Machine-learning estimates, not calculations

Within ML-r2SCAN+rVV10, orthorhombic Cu3Al(100) covered by hexagonal NbN(10-10) is found to have a work of separation W_sep of 2.1 J/m².
Within ML-r2SCAN+rVV10, cubic RhSi(111) covered by cubic HfC(100) is found to have a work of separation W_sep of 3.2 J/m².
Within ML-r2SCAN+rVV10, Cu(111) on HfSi2(101) (C49 structure) (remark: this method has passed no lab check, and failed one on pairs that react) is found to have a work of separation W_sep of 3 J/m².
Within ML-r2SCAN+rVV10, hexagonal NbN(10-10) covered by tetragonal Pd4S(110) is found to have a work of separation W_sep of 2.2 J/m².